Q: What does ML-r2SCAN+rVV10 with HSE06 band edges give for the CuZn(110)–Li2O(111) interface?
A: The barrier height Φ_Bn is 5.25 eV.

Q: What does ML-hybrid DFT (HSE06) give for C15N15ScW (Pca21)?
A: The estimated energy band gap is 1.64 eV.

Task: estimate the ML-r2SCAN+rVV10 with HSE06 band edges result for the HfSiS/Bi2Se3 monolayer junction (remark: this method failed a lab check).
Answer: barrier height Φ_Bn -0.56 eV

Task: estimate the ML-r2SCAN+rVV10 with HSE06 band edges result for I-4 Zr3Te(100) on Fm-3m CaO(100) (remark: this method failed a lab check).
Answer: barrier height Φ_Bn 0.93 eV

Q: What does ML-DFT (r2SCAN) give for VZr on amorphous Al2O3 (remark: a learned potential made the glass; this method failed a lab check)?
A: The metal gate effective work function is 3.63 eV.

Task: estimate the ML-DFT (r2SCAN) result for Sc5As2S2 (Cmce).
Answer: K_0 92 GPa

Q: What does ML-HSE06+SOC give for an InAlAs (93.75% In)/In0.25Al0.5Ga0.25Sb heterostructure, coherently strained to (001)-oriented InP (remark: this method failed a lab check)?
A: The valence band step from In0.25Al0.5Ga0.25Sb to In0.9375Al0.0625As is -0.67 eV.

Q: What does ML-DFT (r2SCAN) give for the amorphous SiO2/HfO2 interface modified by an oxide layer of 75 at.% Pm and 25 at.% Ga on a cation basis (remark: a learned potential made the glass; this method failed a lab check; the HfO2 is largely crystalline)?
A: The threshold voltage shift is -0.436 V.

Task: estimate the ML-r2SCAN with HSE06's shift result for non-crystalline NbHfMgOx (Nb:Hf:Mg = 71:16:13) (remark: a learned potential made the glass; this method failed a lab check).
Answer: estimated E_g (Tauc) 4.26 eV

Task: estimate the ML-r2SCAN+rVV10 result for Mn2Sc3 (112) (I4/mmm).
Answer: work function φ 3.27 eV

Task: estimate the ML-r2SCAN+U result for CrV2O8 (C2/c) (remark: without LO-TO splitting).
Answer: top zone-centre optical mode 1110 cm^-1

Task: estimate the ML-HSE06+SOC result for In0.3125Ga0.6875As0.0625Sb0.9375/Zn0.6875Mg0.3125S0.5Te0.5 on In0.0625Al0.9375As(001) (remark: this method failed a lab check).
Answer: valence band step from Zn0.6875Mg0.3125S0.5Te0.5 to In0.3125Ga0.6875As0.0625Sb0.9375 1.68 eV

Task: estimate the ML model of a learned potential result for non-crystalline LaSiYOx (La:Si:Y = 54:29:17).
Answer: density (d) 5.17 g/cm3

Q: What does ML-r2SCAN+rVV10 give for amorphous Ta58Nb36Si6 oxide (remark: a learned potential made the glass)?
A: The mass per unit volume is 5.90 g/cm3.

Q: What does ML-r2SCAN with HSE06 band edges give for interstitial Nb in GaNbO4 (Cmcm) (remark: further charges may be stable)?
A: The acceptor level (0/-1) above E_v is 4.64 eV.

Task: estimate the ML-DFT (r2SCAN) result for Cs2LuS8Si2Y (110) (C2).
Answer: γ_surf 0.34 J m-2

Task: estimate the ML-r2SCAN+rVV10 with HSE06 band edges result for the Ce(001)–AlPO4(10−12) interface.
Answer: barrier height Φ_Bn 2.10 eV

Q: What does ML-DFT (r2SCAN) give for Ta3Si5B (Pmmm)?
A: The G is 161 GPa.

Task: estimate the ML-DFT (r2SCAN) result for Ag2AlPt4Sn9 (P-3m1).
Answer: G 24.3 GPa

Task: estimate the ML-DFT (r2SCAN) result for a neutral Mg vacancy in Mg2AgGe2 (P4/mbm) (Mg-rich).
Answer: ΔE_f 0.98 eV

Task: estimate the ML-r2SCAN+rVV10 result for bilayer GaGeTe (remark: this method failed a lab check).
Answer: separation work 0.251 J m-2

Task: estimate the ML-DFT (r2SCAN) result for Ti2NbZn3Sb2Pd10 (Pmm2).
Answer: free-carrier plasma frequency 2.89 eV

Q: What does ML-r2SCAN+rVV10 give for amorphous Ta68Al25Si7 oxide (remark: a learned potential made the glass)?
A: The per-atom formation energy is -3.05 eV atom⁻¹.

Q: What does ML-r2SCAN+rVV10 give for Br2CuGaH2 (P1)?
A: The effective mass of a hole (m*_h) is 3.3 m0.

Q: What does ML-HSE06+SOC give for In0.625Ga0.375Sb/In0.25Al0.3125Ga0.4375Sb on InP(001) (remark: this method failed a lab check)?
A: The conduction band step from In0.625Ga0.375Sb to In0.25Al0.3125Ga0.4375Sb is 0.33 eV.

Q: What does ML-r2SCAN+rVV10 with HSE06 band edges give for the Ag(100)/Ag2SiS3(001) contact (remark: this method failed a lab check)?
A: The barrier height Φ_Bn is 1.04 eV.

Task: estimate the ML-DFT (r2SCAN) result for Ga2HfO12Sr4Te (C2/m).
Answer: high-frequency dielectric constant ε_∞ (r2SCAN) 4.02

Task: estimate the ML-DFT (r2SCAN) result for Al2GaP3 (Cc) (remark: without LO-TO splitting).
Answer: top zone-centre optical mode 448 cm^-1

Q: What does ML-hybrid DFT (HSE06) give for Y6BiP3Se2 (C2/m)?
A: The estimated energy band gap is 0.00 eV.

Task: estimate the ML-DFT (r2SCAN) result for Ba2LiNa6 (C2/m).
Answer: estimated energy band gap 0.00 eV

Q: What does ML-r2SCAN+rVV10 give for strontium iodide (110) (P42/mnm) (from the bulk band edges)?
A: The ionization potential is 7.00 eV.

Q: What does ML-DFT (r2SCAN) give for O7PSc3 (R3m)?
A: The estimated energy band gap is 5.09 eV.